Calculated results with some random noise added

With approximate HSE06, we obtain for the La_Hf-Ta_Hf complex in HfO2 (space group Pca21) an energy released by the reaction La_Hf(-1) + Ta_Hf(+1) → La_Hf–Ta_Hf(0) of 0.76 eV.